2H epsilon-GaSe, As substituting for Se (As_Se), optimal growth conditions for forming the defect by ML-r²SCAN+rVV10 with HSE06 band edges (remark: further charges may be stable) => E_form (E_F at midgap) 0.4 eV
Ga2S3 (Cc), Ga vacancy, in the growth that favours it most by ML-r²SCAN with HSE06 band edges (remark: further charges may be stable) => E_form (E_F at midgap) 1.4 eV
TlYO3 (thallium yttrium oxide) (R3c), O interstitial (O_i) by an ML model of the study of a defect (r²SCAN, against HSE06's band edges) (remark: further charges may be stable) => defect formation energy (DFE) with E_F at the center of the band gap, under defect-favoring growth conditions 2.3 eV
Mg3Al2N4 (magnesium aluminum nitride) (C2/c), interstitial Ni atom (Ni_i) by an ML model of the study of a defect (r²SCAN, against HSE06's band edges) (remark: further charges may be stable) => defect formation energy (DFE) with E_F at the center of the band gap, under defect-favoring growth conditions 2.9 eV
AgZnInTe3 (silver zinc indium telluride) (Cm), Li substituting for Zn (Li_Zn), optimal growth conditions for forming the defect by ML-r²SCAN+rVV10 with HSE06 band edges (remark: further charges may be stable) => E_form (E_F at midgap) 0.0 eV
ZrS3 (Cmcm), F on S's site, in the growth that favours it most by ML-r²SCAN+rVV10 with HSE06 band edges (remark: further charges may be stable) => E_form (E_F at midgap) 1.1 eV
SnGe7Te8 (R3m), As substituting for Te (As_Te) by an ML model of the study of a defect (r²SCAN+rVV10, against HSE06's band edges) (remark: further charges may be stable) => defect formation energy (DFE) with E_F at the center of the band gap, under defect-favoring growth conditions 0.0 eV
CaZrV2O8 (I-4m2), Nb on Zr's site, in the growth that favours it most by ML-r²SCAN with HSE06 band edges (remark: further charges may be stable) => E_form (E_F at midgap) 0.4 eV
BaGeSiS4 (P21/m), vanadium substituting for Ge, optimal growth conditions for forming the defect by ML-r²SCAN+rVV10 with HSE06 band edges (remark: further charges may be stable) => E_form (E_F at midgap) 1.3 eV
Cs2HfS4 (cesium hafnium sulfide) (Pbca), N substituting for S (N_S) by an ML model of the study of a defect (r²SCAN+rVV10, against HSE06's band edges) (remark: further charges may be stable) => defect formation energy (DFE) with E_F at the center of the band gap, under defect-favoring growth conditions 2.8 eV
Zn3Se2S (Cc), S on Se's site, in the growth that favours it most by ML-r²SCAN with HSE06 band edges (remark: further charges may be stable) => E_form (E_F at midgap) 0.1 eV
CaSr2GaO4F (I4/mcm), Ca vacancy, in the growth that favours it most by ML-r²SCAN with HSE06 band edges (remark: further charges may be stable) => E_form (E_F at midgap) 0.1 eV
Ba4Nb2O9 (barium niobium oxide) (P63/m), K substituting for Ba (K_Ba), optimal growth conditions for forming the defect by ML-r²SCAN with HSE06 band edges (remark: further charges may be stable) => E_form (E_F at midgap) -0.3 eV
Pb5ZrTi4O15 (lead zirconium titanium oxide) (Cmm2), Tl substituting for Pb (Tl_Pb), optimal growth conditions for forming the defect by ML-r²SCAN with HSE06 band edges (remark: further charges may be stable) => E_form (E_F at midgap) 0.0 eV
RbSiS3 (P21/c), Pt on S's site, in the growth that favours it most by ML-r²SCAN with HSE06 band edges (remark: further charges may be stable) => E_form (E_F at midgap) 1.9 eV
Ga4Sn3O12 (P1), Ga vacancy, in the growth that favours it most by ML-r²SCAN with HSE06 band edges (remark: further charges may be stable) => E_form (E_F at midgap) 5.2 eV
Y2Mo4O15 (yttrium molybdenum oxide) (P21/c), Nb substituting for Mo (Nb_Mo), optimal growth conditions for forming the defect by ML-r²SCAN with HSE06 band edges (remark: further charges may be stable) => E_form (E_F at midgap) 2.3 eV
Ba4Ta6O19 (barium tantalum oxide) (I23), Ta-on-Ba antisite (Ta_Ba), optimal growth conditions for forming the defect by ML-r²SCAN with HSE06 band edges (remark: further charges may be stable) => E_form (E_F at midgap) -1.5 eV
AgIn3Sb2Te2 (P-4m2), interstitial N by an ML model of the study of a defect (r²SCAN+rVV10, against HSE06's band edges) (remark: further charges may be stable) => defect formation energy (DFE) with E_F at the center of the band gap, under defect-favoring growth conditions 3.6 eV
Bi2WO6 (bismuth tungsten oxide) (Pmn21), vacant W site (Va_W), optimal growth conditions for forming the defect by ML-r²SCAN with HSE06 band edges (remark: further charges may be stable) => E_form (E_F at midgap) 5.0 eV
CuAlSeS (I212121), Bi on S's site, in the growth that favours it most by ML-r²SCAN with HSE06 band edges (remark: further charges may be stable) => E_form (E_F at midgap) 1.9 eV
Mg9Al2P8 (magnesium aluminum phosphide) (Cc), Co substituting for Al (Co_Al), optimal growth conditions for forming the defect by ML-r²SCAN+rVV10 with HSE06 band edges (remark: further charges may be stable) => E_form (E_F at midgap) 1.5 eV
BeCr2S4 (beryllium chromium sulfide) (R-3), As substituting for Cr (As_Cr), optimal growth conditions for forming the defect by ML-r²SCAN+rVV10 with HSE06 band edges (remark: further charges may be stable) => E_form (E_F at midgap) 1.5 eV
CdZnTe2 (cadmium zinc telluride) (Pmn21), Li substituting for Zn (Li_Zn), optimal growth conditions for forming the defect by ML-r²SCAN+rVV10 with HSE06 band edges (remark: further charges may be stable) => E_form (E_F at midgap) -0.1 eV
NaHg2InSe4 (sodium mercury indium selenide) (Cm), vacant In site (Va_In), optimal growth conditions for forming the defect by ML-r²SCAN+rVV10 with HSE06 band edges (remark: further charges may be stable) => E_form (E_F at midgap) 1.4 eV
hexagonal Al4SiC4, B substituting for C (B_C), optimal growth conditions for forming the defect by ML-r²SCAN with HSE06 band edges (remark: further charges may be stable) => E_form (E_F at midgap) 0.7 eV
SrGa2O4 (strontium gallium oxide) (P21/c), C substituting for O (C_O) by an ML model of the study of a defect (r²SCAN, against HSE06's band edges) (remark: further charges may be stable) => defect formation energy (DFE) with E_F at the center of the band gap, under defect-favoring growth conditions 3.1 eV
ScNbO4 (scandium niobium oxide) (P2/c), Ti substituting for Sc (Ti_Sc) by an ML model of the study of a defect (r²SCAN, against HSE06's band edges) (remark: further charges may be stable) => defect formation energy (DFE) with E_F at the center of the band gap, under defect-favoring growth conditions -1.2 eV
Na2GeTe2Se (Cmc21), interstitial H by an ML model of the study of a defect (r²SCAN+rVV10, against HSE06's band edges) (remark: further charges may be stable) => defect formation energy (DFE) with E_F at the center of the band gap, under defect-favoring growth conditions 1.4 eV
Cu2ZnGeSe4 (I-4), Zn-on-Ge antisite (Zn_Ge), optimal growth conditions for forming the defect by ML-r²SCAN with HSE06 band edges (remark: further charges may be stable) => E_form (E_F at midgap) 1.0 eV
BeZnSi2As4 (I-4), Mo substituting for Si (Mo_Si) by an ML model of the study of a defect (r²SCAN, against HSE06's band edges) (remark: further charges may be stable) => defect formation energy (DFE) with E_F at the center of the band gap, under defect-favoring growth conditions 2.3 eV